A fitted model's guesses for real and hypothetical materials (not simulated directly)

[ML-r²SCAN+rVV10] monoclinic C8H6Br2RhP4 (P21/c): valence-band hole effective mass = 5.7 m₀
[ML-r²SCAN+rVV10 with HSE06 band edges] Pd (001)/Hf-terminated SrHfO3 (101) stack: electron barrier height = 3.25 eV
[ML-r²SCAN+rVV10 with HSE06 band edges] SrO (100) (Fm-3m) with a TiSi2 (010) (Fddd) overlayer (remark: this method failed a lab check): electron barrier height = 1.18 eV
[ML-r²SCAN+rVV10] amorphous Hf49In44Si7 oxide (remark: a learned potential made the glass): mass per unit volume = 7.85 g/cm³
[ML-r²SCAN+U] orthorhombic HfV2GeO9 (Cmc21): bulk modulus = 80 GPa
[ML-r2SCAN] orthorhombic CoZnSn (Pnma): resistivity ρ at 300 K = 32.2 uOhm cm
[ML-PBEsol] orthorhombic WGaGe (111) (Cmcm): E_vac − EF = 4.53 eV
[ML-r²SCAN+rVV10 with HSE06 band edges] Fm-3m KBr(100) on Fddd Ag2SO4(011): Ev(KBr) - Ev(Ag2SO4) = -0.71 eV
[ML-r2SCAN] Y2Ti3CuC2 (P63/mmc): ωp = 2.42 eV
[ML-HSE06] cubic Rb2LiRhCl6 (Fm-3m): predicted energy gap = 3.04 eV
[ML-r²SCAN on a learned potential's paths] rhombohedral Hf3Al4C6 (R-3m), migration of the aluminum interstitial, path: the easiest: E_mig = 1.20 eV
[ML-r2SCAN] rhombohedral NiSc2Hf2As5 (R-3m): shear modulus of elasticity = 55 GPa
[ML-r2SCAN] PdH contact to InAlP2 (110): specific interfacial energy = -0.34 J m⁻²
[ML-r2SCAN] cubic Ir (iridium) (Fm-3m), single nickel impurity atom: ΔH_sol (elemental solute reference) = 0.22 eV
[ML-r²SCAN with HSE06 band edges] monoclinic Sn3(P2O7)2 (P21/c), point defect S_O, in the growth environment that most promotes this defect (remark: further charges may be stable): energy of defect formation with the Fermi level at the gap centre = 0.88 eV
[ML-r²SCAN with HSE06 band edges] YPt2 contact to H-terminated diamond (001) (remark: this method failed a lab check): electron barrier height = 3.75 eV